Estimates from a network trained on simulations for real and hypothetical materials.

According to ML-r2SCAN meta-GGA, V5Tc2B6OsC (space group P-6m2) has an estimated band-gap energy of 0.00 eV. At the ML-r2SCAN+rVV10 level, Co9H12N2O4 (space group P21) shows an estimated band-gap energy of 0.30 eV. According to ML-r2SCANh, SrAgSnP2 (space group P-3m1) has an estimated band-gap energy of 0.29 eV. According to ML-r2SCAN meta-GGA, Y12Zn15SiPd8 (space group P2/m) has an estimated band-gap energy of 0.00 eV.